Estimated by a model fitted to DFT

When the B_Ga-Ni_i pair in wurtzite GaN is calculated with ML-predicted HSE06, the binding energy of the complex formed via B_Ga(0) + Ni_i(+1) → B_Ga–Ni_i(+1) is 0.81 eV.
When Ag on Hf's site next to In on Hf's site in monoclinic HfO2 is calculated with estimated HSE06, the reaction energy gain for Ag_Hf(0) + In_Hf(-1) → Ag_Hf–In_Hf(-1) is 0.55 eV.
We ran ML-estimated HSE06 on the Na interstitial paired with B at a site normally held by Be at nearest-neighbour distance in wurtzite BeO and found that its binding energy when E_F lies at the valence band's top is -0.72 eV.
When a single H interstitial in the first coordination shell of interstitial K in m-ZrO2 is calculated with ML-predicted HSE06, the binding energy for all-neutral constituents is 2.66 eV.
When the Cl_C-Mg_C pair in 4H-SiC (P63mc) is calculated with ML-estimated HSE06, the binding energy (positive if they attract) (Cl_C(+3) + Mg_C(-1) → Cl_C–Mg_C(+2)) is 1.9 eV.
When a complex of As at an O site and N at an O site in α-quartz SiO2 is calculated with ML-predicted HSE06, the binding energy of the complex formed via As_O(-1) + N_O(-1) → As_O–N_O(-2) is -0.59 eV.
We ran surrogate HSE06 on a Na_i interstitial beside an extra, interstitial C atom in rhombohedral LaAlO3 (R-3c) and found that its fixed-charge binding energy (q = +2) is 0.08 eV.
We ran ML-predicted HSE06 on interstitial F next to interstitial O in diamond (C) and found that its association energy for F_i(-1) + O_i(0) + h⁺ → F_i–O_i(0) is 1.63 eV.
We ran ML-HSE06 on a gallium atom occupying an aluminum site paired with a manganese atom occupying an aluminum site in α-Al2O3 (R-3c) and found that its complex binding energy with E_F at the conduction band's bottom is -0.93 eV.
We ran ML-estimated HSE06 on Sn on the Ge sublattice adjacent to W at a site normally held by Ge in diamond-cubic Ge and found that its binding energy (positive if they attract) (between neutral defects) is 0.04 eV.
When Mg on Si's site next to Y on Si's site in β-Si3N4 (P63/m) is calculated with ML-HSE06, the binding energy of the -1 complex is 0.64 eV.
We ran ML-HSE06 on As on the Mo sublattice as a nearest neighbour of Si occupying one Mo site in 2H-MoS2 and found that its neutral-state association energy is 0.38 eV.
We ran ML-predicted HSE06 on an extra Cl atom between lattice sites as a nearest neighbour of the Sn_B substitutional defect in bulk hexagonal BN and found that its pair binding energy at total charge 0 is 2.56 eV.
When the Be interstitial immediately neighbouring an interstitial Li atom in C-type Sc2O3 is calculated with surrogate HSE06, the binding energy (attraction positive) for Be_i(0) + Li_i(+1) → Be_i–Li_i(+1) is 0.36 eV.
When a nearest-neighbor pair of a N atom at an interstitial site and K replacing a Hf atom in Hf0.5Zr0.5O2 in hafnia's polar orthorhombic form, with Hf and Zr in alternate (001) planes is calculated with ML-HSE06, the neutral-state association energy is 3.6 eV.
We ran estimated HSE06 on a complex of Si in place of one Zn atom and Zr on the Zn site in wurtzite ZnO and found that its reaction energy gain for Si_Zn(+2) + Zr_Zn(+2) → Si_Zn–Zr_Zn(+4) is -1.65 eV.